Predictions of a model fitted to DFT for real and hypothetical materials (not calculations)

At the ML-r²SCAN level, AgAl<sub>5</sub>Ba<sub>4</sub> in R3m shows a net spin moment of 0.002 μ_B/atom.